- amorphous Hf0.73Si0.27Ox: ML-r2SCAN with HSE06's shift (remark: a learned potential made the glass; this method failed a lab check) estimated optical band gap (Tauc) 5.72 eV
- amorphous S0.55Nb0.23Zr0.22: ML-r2SCAN with HSE06's shift (remark: a learned potential made the glass; this method failed a lab check) estimated optical band gap (Tauc) 2.53 eV
- amorphous GeTiOx (Ge:Ti = 90:10): ML-r2SCAN with HSE06's shift (remark: a learned potential made the glass; this method failed a lab check) estimated optical band gap (Tauc) 5.01 eV
- amorphous Hf0.66Ba0.34O1.66: ML-r2SCAN with HSE06's shift (remark: a learned potential made the glass; this method failed a lab check) estimated optical band gap (Tauc) 5.40 eV
- amorphous Te0.54Ge0.33Sb0.13: ML-r2SCAN with HSE06's shift (remark: a learned potential made the glass; this method failed a lab check) estimated optical band gap (Tauc) 0.46 eV
- amorphous Se0.47Te0.25As0.24Sb0.04: ML-r2SCAN with HSE06's shift (remark: a learned potential made the glass; this method failed a lab check) estimated optical band gap (Tauc) 1.05 eV
- amorphous Te0.65Ge0.23Ga0.12: ML-r2SCAN with HSE06's shift (remark: a learned potential made the glass; this method failed a lab check) estimated optical band gap (Tauc) 0.59 eV
- amorphous lanthanum lead zirconium oxynitride (La0.8Pb0.15Zr0.05O0.74N0.473): ML-r2SCAN with HSE06's shift (remark: a learned potential made the glass; this method failed a lab check) estimated optical band gap (Tauc) 2.59 eV
- amorphous Ba50B33Si17 oxynitride with 14% N: ML-r2SCAN with HSE06's shift (remark: a learned potential made the glass; this method failed a lab check) estimated optical band gap (Tauc) 4.67 eV
- amorphous Zr0.33As0.3Te0.23Se0.14: ML-r2SCAN with HSE06's shift (remark: a learned potential made the glass; this method failed a lab check) estimated optical band gap (Tauc) 1.53 eV
- amorphous aluminum silicon oxynitride (Al0.57Si0.43O1.29N0.283): ML-r2SCAN with HSE06's shift (remark: a learned potential made the glass; this method failed a lab check) estimated optical band gap (Tauc) 5.58 eV
- amorphous aluminum lanthanum silicon oxynitride (Al0.73La0.17Si0.1O0.759N0.527): ML-r2SCAN with HSE06's shift (remark: a learned potential made the glass; this method failed a lab check) estimated optical band gap (Tauc) 4.55 eV
- amorphous Zr0.36Si0.35Nb0.29O2.15: ML-r2SCAN with HSE06's shift (remark: a learned potential made the glass; this method failed a lab check) estimated optical band gap (Tauc) 4.58 eV
- amorphous W66Hf25Nb9 oxide: ML-r2SCAN with HSE06's shift (remark: a learned potential made the glass; this method failed a lab check) estimated optical band gap (Tauc) 4.13 eV
- amorphous Te50Ge32Al18 oxide: ML-r2SCAN with HSE06's shift (remark: a learned potential made the glass; this method failed a lab check) estimated optical band gap (Tauc) 3.94 eV
- amorphous Sb28Se72: ML-r2SCAN with HSE06's shift (remark: a learned potential made the glass; this method failed a lab check) estimated optical band gap (Tauc) 1.21 eV
- amorphous Se0.54Ga0.34S0.12: ML-r2SCAN with HSE06's shift (remark: a learned potential made the glass; this method failed a lab check) estimated optical band gap (Tauc) 1.86 eV
- amorphous Te0.44Ge0.2S0.2As0.16: ML-r2SCAN with HSE06's shift (remark: a learned potential made the glass; this method failed a lab check) estimated optical band gap (Tauc) 0.82 eV
- amorphous Te0.51Ge0.27S0.13Sb0.09: ML-r2SCAN with HSE06's shift (remark: a learned potential made the glass; this method failed a lab check) estimated optical band gap (Tauc) 0.66 eV
- amorphous silicon magnesium oxynitride (Si0.51Mg0.49O0.819N0.461): ML-r2SCAN with HSE06's shift (remark: a learned potential made the glass; this method failed a lab check) estimated optical band gap (Tauc) 4.87 eV
- amorphous Ge14Sb14Se28Ga44: ML-r2SCAN with HSE06's shift (remark: a learned potential made the glass; this method failed a lab check) estimated optical band gap (Tauc) 0.68 eV
- amorphous Ba47Ag31Ca18Al4 oxide: ML-r2SCAN with HSE06's shift (remark: a learned potential made the glass; this method failed a lab check) estimated optical band gap (Tauc) 2.91 eV
- amorphous Ge29Si32Se39: ML-r2SCAN with HSE06's shift (remark: a learned potential made the glass; this method failed a lab check) estimated optical band gap (Tauc) 1.13 eV
- amorphous In40Bi25Fe21P14 oxide: ML-r2SCAN with HSE06's shift (remark: a learned potential made the glass; this method failed a lab check) estimated optical band gap (Tauc) 3.52 eV
- amorphous Te0.73Ge0.19Sn0.08: ML-r2SCAN with HSE06's shift (remark: a learned potential made the glass; this method failed a lab check) estimated optical band gap (Tauc) 0.40 eV
- amorphous Al58Si28Sc14 oxynitride with 5% N: ML-r2SCAN with HSE06's shift (remark: a learned potential made the glass; this method failed a lab check) estimated optical band gap (Tauc) 5.73 eV
- amorphous Se0.4As0.28Te0.19Al0.13: ML-r2SCAN with HSE06's shift (remark: a learned potential made the glass; this method failed a lab check) estimated optical band gap (Tauc) 1.15 eV
- amorphous aluminum gallium zirconium oxynitride (Al0.65Ga0.28Zr0.07O1.295N0.16): ML-r2SCAN with HSE06's shift (remark: a learned potential made the glass; this method failed a lab check) estimated optical band gap (Tauc) 4.47 eV
- amorphous Se0.62Ge0.31B0.07: ML-r2SCAN with HSE06's shift (remark: a learned potential made the glass; this method failed a lab check) estimated optical band gap (Tauc) 1.54 eV
- amorphous Hf0.6B0.4O1.8: ML-r2SCAN with HSE06's shift (remark: a learned potential made the glass; this method failed a lab check) estimated optical band gap (Tauc) 5.80 eV
- amorphous Al0.85Ti0.15O1.57: ML-r2SCAN with HSE06's shift (remark: a learned potential made the glass; this method failed a lab check) estimated optical band gap (Tauc) 4.34 eV
- amorphous In0.51Se0.32Ge0.17: ML-r2SCAN with HSE06's shift (remark: a learned potential made the glass; this method failed a lab check) estimated optical band gap (Tauc) 0.38 eV